ML estimates for materials that may not exist.

We ran ML-DFT-r2SCAN on a (21-30)-oriented surface of hexagonal Ca₂CuSi₃ [P6/mmm, hexagonal] and found that its surface energy is 1.2 J/m2.

We ran ML-r2SCAN+rVV10 on PtNb2Te4 [P21/c] and found that its formation energy is -0.5 eV/atom.

When the dilute limit of Ca doping in cubic Ru (ruthenium metal) [Im-3m, cubic] is calculated with ML-DFT-r2SCAN, the heat of solution from its element is 2.3 eV.

We ran an ML model of a dielectric-dependent hybrid + SOC on CaZrO3/KTa0.75Nb0.25O3 on LaGaO3(001) (remark: this method failed a lab check) and found that its hole barrier from the first layer into the second is -0.1 eV.